# A fitted model's guesses (not first-principles results)

Calculations on Mo(110) on BiOCl(001) with ML-r2SCAN+rVV10 with HSE06 band edges yield an n-type Schottky barrier height of -0.10 eV. With ML-HSE06 with spin–orbit coupling, we obtain for the ZnTe/AlAsSb (Sb fraction 0.1875) heterojunction, strained to GaAs (001) (remark: this method failed a lab check) a VBM of ZnTe relative to AlAs0.8125Sb0.1875 of 0.46 eV. With ML-r²SCAN, we obtain for amorphous ZrNi (atomic ratio Zr:Ni = 83:17) (remark: a learned potential made the glass) an energy of formation ΔEf of -0.04 eV per atom. With ML-HSE, we obtain for N replacing Se in InSbSe in Pm (remark: further charges may be stable) an acceptor level (0/1-) above Ev of 0.26 eV. Calculations on Os2Sn3 in Pbcn with ML-r²SCAN yield a G of 75 GPa. With ML-r²SCAN, we obtain for a (21-30)-oriented ordered HfGa0.5Al1.5 surface in P63/mmc a vacuum work function of 4.10 eV. With ML-r²SCAN, we obtain for Ga12Y in I4/mmm (remark: without LO-TO splitting) an ω_max(Γ) of 224 cm⁻¹. With ML-r2SCAN with HSE06 band edges, we obtain for Mg replacing Bi in Bi2DyIO4 in P4/mmm (remark: further charges may be stable; 4f levels left out) an acceptor level (0/1-) above Ev of 0.18 eV. Calculations on Al2F9Rb3 in P63/mmc with ML-r²SCAN yield a bulk modulus B0 of 31.3 GPa. Calculations on a (100)-oriented C5Lu4Zr surface in I4/m with ML-r²SCAN yield a vacuum work function of 3.41 eV. Calculations on the (1-21) surface of Co2Au13 in P-1 with ML-r²SCAN yield a vacuum work function of 5.10 eV. Calculations on Ni2Ru3Ta in R-3m with ML-r²SCAN yield a plasma energy ħω_p of 4.52 eV.